Surrogate-model predictions

{"compound": "Pm-3m KTaO3(110) on Pnma Sb2S3(100)", "method": "estimated r2SCAN+rVV10", "ideal work of separation [J/m2]": 0.6}
{"compound": "TiN(100) (Fm-3m)/LaRu2(100) (Fd-3m)", "method": "estimated r2SCAN+rVV10", "ideal work of separation [J/m2]": 2.2}